Rough figures, taken from calculations and perturbed at random

approximate HSE06 run on monoclinic HfO2, Ca_Hf substitution paired with substitutional yttrium on the hafnium sublattice (remark: the host may rearrange around Ca_Hf–Y_Hf(0); the host may rearrange around Ca_Hf–Y_Hf(-1)) finished: transition level above valence band (0/-1) = 1.24 eV
approximate HSE06 run on wurtzite GaN (space group P63mc), complex of substitutional Cd on the Ga sublattice and a Be atom at an interstitial site finished: neutral-state association energy = 4.11 eV
approximate HSE06 run on alpha-Al2O3, empty O lattice site and C occupying one Al site side by side (remark: a lower state of C_Al–v_O(+4) may be missing; C_Al–v_O(+4) may not be converged; C_Al–v_O(+3) may not be converged; C_Al–v_O can rearrange into a lower defect) finished: +4/+3 level relative to the VBM = 0.67 eV
approximate HSE06 run on SiC, diffusing W interstitials with charge 0, 4H finished: energy barrier for diffusion (excluding formation) (within the (0 0 1) plane) = 3.2 eV
approximate HSE06 run on HfZrO4 (space group Pc), Ti replacing a Hf atom, an ordered alloy (remark: the host may rearrange around Ti_Hf(+2)) finished: +2/+1 thermodynamic level (from VBM) = 0.07 eV
approximate HSE06 run on Si (space group Fd-3m), H atom at an interstitial site, q = +1, diamond-cubic finished: energy barrier for diffusion (excluding formation) (in all three dimensions) = 0.03 eV
approximate HSE06 run on monoclinic ZrO2 (space group P21/c), F on O's site next to Ti on Zr's site finished: energy of the 0/-1 transition above the valence band top = 4.91 eV